compound; symmetry; case; theory; remark; result
triclinic TaV3Cu8S4O8; P-1; at 300 K; ML-r2SCAN+U; -; lattice thermal conductivity without isotope scattering 1.4 W/m-K
CaUCr4O16; P2/c; -; ML-DFT (r2SCAN); -; hole effective mass mp* 12 m₀
monoclinic Sr2YPaP4(011) slab; P2/m; from the bulk band edges; ML-DFT (r2SCAN); -; IP 3.6 eV
rhombohedral La2SAs; R-3m; -; ML-r2SCAN+rVV10; -; B0 79 GPa
rhombohedral Mn4TiTc3O12(01-12) slab; R3c; -; ML-r2SCAN+U; -; surface energy γ 1.4 J/m2
tetragonal HgAl2SnAs4(100) slab; I-4; -; ML-DFT (r2SCAN); -; IP 5.2 eV
interface of In0.3125Ga0.6875As with In0.375Al0.625As0.9375Sb0.0625 on a (001) GaAs substrate; -; -; ML-HSE06+SOC; this method failed a lab check; hole barrier from the first layer into the second layer 0.2 eV
Al3AuO(PO4)2; P21/c; Al and Au on each other's sites, charge: 0; ML-r2SCAN+U; -; defect formation energy E_form of a closely spaced antisite pair 5.6 eV
rhombohedral C21H15NS; R3; -; ML-DFT (r2SCAN); -; E_f 0.1 eV atom⁻¹
CuAu(101) on CaO(001) (rock salt structure); -; -; ML-r2SCAN+rVV10 with HSE06 band edges; -; Ec − EF at the interface 3.2 eV
hexagonal WS2(0001)/tetragonal CuGaS2(103) heterojunction; -; -; ML-r2SCAN+rVV10 with HSE06 band edges; -; hole barrier from the film into the substrate 0.5 eV
cubic SrO(100)/rhombohedral BaNiF6(10-10) heterojunction; -; -; ML-r2SCAN+rVV10 with HSE06 band edges; -; hole barrier from the film into the substrate 2.8 eV
Ca3YAs3; P213; -; ML-DFT (r2SCAN); -; clamped-ion permittivity ε∞ computed with the r2SCAN functional 10
monolayer BiOI on IrO2(110); -; -; ML-r2SCAN+rVV10; -; unrelaxed work of separation W_sep 0.7 J/m2
MgMnMoO4; P21/c; -; ML-r2SCAN+U; -; conduction-band effective mass 4 m₀
melt-quenched amorphous Se-Te-Nb (41 at.% Te and 4 at.% Nb, balance Se); -; -; ML-r2SCAN with HSE06's shift; "a learned potential made the glass; this method failed a lab check"; estimated Tauc gap 0.8 eV
chalcopyrite BeGeAs2; -; Ge_{As} center; ML-r2SCAN with HSE06 band edges; further charges may be stable; (+1/0) level relative to the valence band maximum 0.0 eV
cubic Mg6CO8; Fm-3m; Mg vacancy migration, ion charge: 2, path: the easiest; ML-HSE06 on a learned potential's paths; -; migration energy 0.9 eV
FeIrGa; P-62m; (10-10) surface; ML-DFT (r2SCAN); -; electron work function 4.6 eV
ScPd2O4; I41/a; -; ML-DFT (r2SCAN); -; ħω_p 2.9 eV
a-Co-B-Ti (16 at.% B and 7 at.% Ti, balance Co); -; -; ML-DFT (r2SCAN); "a learned potential made the glass; the modulus is about 15% above a fully relaxed glass's"; E-modulus 170 GPa
hexagonal LaAl11Ga2Co6; P-6m2; -; ML-DFT (r2SCAN); -; estimated VBM–CBM gap 0.0 eV
MgGa2HfN4; I-42m; -; ML-hybrid DFT (HSE06); -; estimated VBM–CBM gap 3.6 eV
melt-quenched amorphous bismuth phosphorus lanthanum oxide (P/(Bi+P+La) = 0.28, La/(Bi+P+La) = 0.08); -; -; ML-r2SCAN+rVV10; a learned potential made the glass; E-modulus 47 GPa
amorphous Au50Hf42Zr8 oxide; -; -; ML-r2SCAN+rVV10; a learned potential made the glass; mass density 9.2 g/cm³
interface of In0.875Ga0.125As with GaAs0.25Sb0.75 on a (001) Al0.0625Ga0.9375Sb substrate; -; -; ML-HSE06+SOC; this method failed a lab check; electron barrier from the first layer into the second layer 0.6 eV
RbKPd4; F-43m; (210) surface; ML-DFT (r2SCAN); -; electron work function 2.8 eV
tetragonal Sr2ZrTiO6; P4mm; -; ML-DFT (r2SCAN); -; E_f -3.5 eV atom⁻¹
BaMg3TiN4; Cm; C on N's site; ML-DD-RSH-CAM; further charges may be stable; (0/−1) level relative to the valence band maximum 1.6 eV
monoclinic MoCrAl3Si(100) slab; C2; -; ML-DFT (r2SCAN); -; electron work function 4.3 eV
triclinic Zr2Si2TeO7; P-1; -; ML-DFT (r2SCAN); -; B0 107 GPa
β-Al0.75Ga1.25O3/β-Al1.5In0.25Ga0.25O3 on β-AlIn0.25Ga0.75O3(−201); -; -; an ML model of a dielectric-dependent hybrid+SOC; this method failed a lab check; hole barrier from the first layer into the second layer 0.1 eV